BeYB(10-11) surface [P-6m2, #187]
functional: ML-r²SCAN
γ_surf: 1.4 J/m^2

SnAlTe2C [R3m, #160]
functional: ML-r²SCAN, from the Fermi surface
average plasma frequency: 3.4 eV

Cd2As2O7 [P-1, #2]
functional: ML-r²SCAN
hole effective mass: 4 m0

Zn2Li2S3 [P4_2/nmc, #137]
functional: ML-r²SCAN
ΔH_f: -1.2 eV/atom

Mg2PO4Cl [Pna2_1, #33]
functional: ML-HSE06
predicted band-gap energy: 6.9 eV

RuAl(110) bonded to SrHfO3(001) (orthorhombic perovskite type)
functional: ML-r²SCAN+rVV10 with HSE06 band edges
n-type Schottky barrier: 2.1 eV

InAuTe2(111) surface [P4_2/m, #84]
functional: ML-r²SCAN
γ_surf: 0.2 J/m^2

MgP2 [I4/mmm, #139]
functional: ML-r²SCAN
shear modulus μ: 28 GPa

BiGaO3(001) (Pcca) contacted by HfW2(100) (Fd-3m)
functional: ML-r²SCAN+rVV10 with HSE06 band edges
remark: this method failed a lab check
n-type Schottky barrier: 0.6 eV

Y3Pt on amorphous SiO2
functional: ML-r²SCAN
remark: a learned potential made the glass
unrelaxed work of separation: 3.1 J/m^2

Ta4TiN4 [C2/m, #12]
functional: ML-r²SCAN
shear modulus μ: 165 GPa

amorphous La2O3 on monolayer WS2
functional: ML-r²SCAN with hybrid band edges
remark: a learned potential made the glass; this method failed a lab check
barrier height for electrons going from WS2 to La2O3: 3.4 eV